Rough figures, taken from calculations and perturbed at random.

Applied to the Mn-on-Ga or Mn-on-In substitutional defect at the interface of In0.25Ga0.75N on (0001) GaN (2.85×10¹⁴ atoms/cm²) (remark: a nearly equal site gives another shift), approximate DFT-HSE06 gives the dopant energy at the interface relative to that in bulk In0.25Ga0.75N as about -0.1 eV.
For Cl_i at the In0.5Ga0.5As/InP(001) heterointerface (1.43×10¹⁴ atoms/cm²) (remark: a nearly equal site gives another shift), approximate DFT-HSE06 gives the dopant energy at the interface relative to that in bulk In0.5Ga0.5As as 0.2 eV.
In the case of Te in place of As or P at the interface of In0.5Ga0.5P on GaAs(001) (1.56×10¹⁴ per cm²), the dopant energy at the interface relative to that in bulk GaAs from approximate DFT-HSE06 is about 0.0 eV.
Q: What is the approximate DFT-r2SCAN dopant energy at the interface relative to that in bulk In0.5Ga0.5P for the Mg-on-Ga or Mg-on-In substitutional defect at the interface of In0.5Ga0.5P on (001) GaAs (1.56×10¹⁴ atoms/cm²)? A: -0.11 eV.
In approximate DFT-HSE06, the dopant energy at the interface relative to that in bulk Si0.25Ge0.75 associated with Br as an interstitial at the interface of Ge on Si0.25Ge0.75(001) (1.59×10¹⁴ per cm²) (remark: the alloy is an ordered stand-in) is about -0.16 eV.
The entry for substitutional S on the Ge site at the GaAs/Ge(001) interface (0.78×10¹⁴ atoms/cm²) records the approximate DFT-r2SCAN dopant segregation energy (interface minus Ge bulk) as -0.73 eV.
This section concerns Cu_i at the Si0.75Ge0.25/Si(001) heterointerface (1.69×10¹⁴ atoms/cm²) (remark: the alloy is an ordered stand-in), whose dopant segregation energy (interface minus Si bulk) in approximate DFT-r2SCAN is about -0.1 eV.
